Estimated by a model fitted to DFT

orthorhombic FeAl$_6$(111) deposited on fcc Au(110) by ML-r2SCAN+rVV10 => work of separation 2.86 J/m²